# Learned estimates of DFT results for possibly hypothetical materials (not simulated directly)

Crystal	Symmetry	Case	Theory	Ionization potential (IP) [eV]
Be2GeO4	I-42m	(102) surface	ML-r²SCAN	7.62
Ga₁₄Cd₉GeS₃₂	C2/m	(110) slab	ML-r²SCAN	6.09
trihafnium tetranitride (Hf₃N₄)	R3̄m	(011̄5) slab	ML-r²SCAN	4.69
HgB₄O₆F₂	P1̄	(001) slab	ML-r²SCAN	8.08
ditin(II) oxide sulfate (Sn₂O(SO₄))	R3̄	(0001) slab	ML-r²SCAN	5.86
NaCuCdS₂ (sodium copper cadmium sulfide)	P3m1	(0001) slab	ML-r2SCAN+rVV10	3.26
SnIrBr₅ (tin iridium bromide)	P2₁	(101̄) slab	ML-r²SCAN	6.50
CaMgSnS₄ (calcium magnesium tin sulfide)	P2/m	(001) slab	ML-r2SCAN+rVV10	6.05
RbNaS₂H₂	I4/m	(112) slab	ML-r²SCAN	4.86
CaBi₂O₄ (calcium bismuth oxide)	Pbcn	(110) slab	ML-r²SCAN	5.12
LiBaV₃O₉ (lithium barium vanadium oxide)	P1̄	(011̄) slab	ML-r2SCAN+rVV10	7.63
CaPt₂TeO₆	Fm3̄m	(111) slab	ML-r2SCAN+rVV10	4.61